{"compound": "Lu2SbO2(1 0 5) slab", "space_group": "I4/mmm", "method": "ML-DFT-r2SCAN", "electron work function [eV]": 3.88}
{"compound": "Te0.59As0.18Se0.15Si0.08 glass", "method": "ML-r²SCAN+D3", "remark": "a learned potential made the glass", "energy of formation per atom [eV per atom]": 0.04}
{"compound": "ScGa3O6", "space_group": "R-3", "system": "Ga_i defect, at the chemical potential limit most favorable to the defect", "method": "ML-r²SCAN with HSE06 band edges", "remark": "further charges may be stable", "defect formation energy with E_F halfway between the VBM and CBM [eV]": 0.70}
{"compound": "TiN(001) on V-ended SrVO3(001) (cubic perovskite structure)", "method": "ML-r²SCAN+rVV10", "remark": "this method failed a lab check", "work of separation [J/m2]": 2.07}
{"compound": "SiC", "space_group": "P63mc", "system": "As on Si's site", "method": "ML-DFT-r2SCAN", "remark": "further charges may be stable", "trap level E_t − E_v (−/0) [eV]": 2.96}
{"compound": "MgTiMn3Sb2O14", "space_group": "Cmmm", "method": "ML-DFT-HSE06", "optical permittivity ε_opt": 5.65}
{"compound": "Cu2As2O7", "space_group": "P21", "method": "ML-r²SCAN+U", "electron effective mass [m₀]": 6.9}
{"compound": "SrZr0.5Ti0.5O3/SrZr0.5Hf0.5O3 on KTaO3(001)", "method": "an ML model of a dielectric-dependent hybrid with spin–orbit coupling", "remark": "this method failed a lab check", "valence band discontinuity ΔE_v (positive if higher in SrZr0.5Ti0.5O3) [eV]": 0.30}
{"compound": "non-crystalline Ni0.45Nb0.22B0.18Co0.15", "method": "ML-DFT-r2SCAN", "remark": "a learned potential made the glass; the modulus is about 15% above a fully relaxed glass's", "Young's modulus (Y) [GPa]": 159}
{"compound": "In5Fe2Pt4", "space_group": "P2/m", "method": "ML-DFT-r2SCAN", "predicted energy band gap [eV]": 0.00}
{"compound": "Ga0.48Sn0.38Si0.14O1.76 glass", "method": "ML-r²SCAN+rVV10", "remark": "a learned potential made the glass", "Young's modulus (Y) [GPa]": 115}
{"compound": "boron nitride", "space_group": "P63/mmc", "system": "N_i defect", "method": "ML-DD-RSH-CAM", "remark": "further charges may be stable", "trap level E_t − E_v (−/0) [eV]": 3.41}
{"compound": "GaAl2Zr", "space_group": "Ama2", "method": "ML-DFT-r2SCAN", "unscreened plasma frequency [eV]": 4.84}
{"compound": "manganese carbodiimide", "space_group": "P63/mmc", "method": "ML-DFT-r2SCAN", "bulk modulus B_0 [GPa]": 104}
{"compound": "Be6Ca2SrP6", "space_group": "P-3m1", "method": "ML-DFT-r2SCAN", "ε(0)": 14.4}
{"compound": "strontium metasilicate", "space_group": "Pm-3m", "system": "Al_Si defect", "method": "an ML model of the study of a defect (r²SCAN, against HSE06's band edges)", "remark": "further charges may be stable", "defect formation energy E_f (E_F at midgap, most favorable chemical potentials) [eV]": -1.69}
{"compound": "Ga3Ba3SbGe2O14", "space_group": "P321", "system": "V_O[0] defect, O-rich chemical potentials", "method": "ML-DFT-r2SCAN", "formation energy E_f [eV]": 3.64}
{"compound": "NaW2O5(AsO4)", "space_group": "P212121", "method": "ML-DFT-r2SCAN", "hole effective mass [m₀]": 3.8}
{"compound": "InCd8Ti3", "space_group": "C2/m", "method": "ML-DFT-r2SCAN", "formation energy per atom [eV per atom]": -0.04}
{"compound": "silicon strontium oxynitride glass (Sr/(Si+Sr) = 0.1, N/(N+O) = 0.22)", "method": "ML-DFT-r2SCAN", "remark": "a learned potential made the glass", "energy of formation per atom [eV per atom]": -2.47}
{"compound": "hafnium aluminum zirconium oxynitride glass (Al/(Hf+Al+Zr) = 0.17, Zr/(Hf+Al+Zr) = 0.06, N/(N+O) = 0.34)", "method": "ML-r²SCAN+rVV10", "remark": "a learned potential made the glass", "Young's modulus (Y) [GPa]": 164}
{"compound": "P63/mmc tungsten diselenide (0001)/Pmc21 AlGaN2 (010) [wurtzite (10-10)] junction", "method": "ML-r²SCAN+rVV10 with HSE06 band edges", "valence band discontinuity ΔE_v (positive if higher in WSe2) [eV]": 1.55}
{"compound": "Cmce CoGe2(111) on Pnma SrHfO3(010)", "method": "ML-r²SCAN+rVV10", "remark": "this method failed a lab check", "work of separation [J/m2]": 1.17}
{"compound": "ZnNaRbTe2", "space_group": "I-4m2", "method": "ML-r²SCAN+rVV10", "hole effective mass [m₀]": 0.86}
{"compound": "KLiMnSe2", "space_group": "I-4m2", "method": "ML-DFT-r2SCAN", "κ_L (avg., isotopically pure, 300 K, r2SCAN-BTE) [W/mK]": 2.06}
{"compound": "C10H10BN11", "space_group": "Cmc21", "method": "ML-r²SCAN+rVV10", "electron effective mass [m₀]": 7.9}
{"compound": "RuSr2IO6", "space_group": "Pmn21", "method": "ML-DFT-HSE06", "predicted energy band gap [eV]": 1.84}
{"compound": "Zr5ScGa3NiAu4", "space_group": "P63/mcm", "system": "(11-22) surface", "method": "ML-DFT-r2SCAN", "surface energy per unit area [J/m2]": 1.67}
{"compound": "Si0.51Se0.3Ge0.19 glass", "method": "ML-r²SCAN+rVV10", "remark": "a learned potential made the glass", "Young's modulus (Y) [GPa]": 62}
{"compound": "SrFe2I8", "space_group": "C2/m", "method": "ML-r²SCAN+U+rVV10", "formation energy per atom [eV per atom]": -0.68}
{"compound": "Ga2V6C(1 0 5) slab", "space_group": "Immm", "method": "ML-RPBE", "hydrogen adsorption energy calculated with the RPBE functional [eV]": -0.99}
{"compound": "titanium nitride (001)/Pb-terminated lead titanate (100)", "method": "ML-r²SCAN+rVV10 with HSE06 band edges", "n-SBH [eV]": 0.48}